Task: estimate the ML-DFT (r2SCAN) result for the (2 1 1) surface of Al1 Os8 (I4/mmm, tetragonal).
Answer: E_surf 3.1 J/m²